Learned estimates of DFT results for materials that may not exist

When Ti5Sn3Si [P63/mcm] is calculated with ML-DFT-r2SCAN, the interband part of Im ε(ω) at a photon energy of 1.5 eV is 23.4.
When Ca2GdCu8Ag4Rh3 [R3m] is calculated with ML-DFT-r2SCAN, the interband part of Im ε(ω) at a photon energy of 1.5 eV is 25.4.
We ran ML-DFT-r2SCAN on Zr4TaNb6Fe2Ni6W [P4/nmm] and found that its interband part of Im ε(ω) at a photon energy of 1.5 eV is 32.7.
When TaPd4C2 [Cmmm] is calculated with ML-DFT-r2SCAN, the interband part of Im ε(ω) at a photon energy of 1.5 eV is 24.9.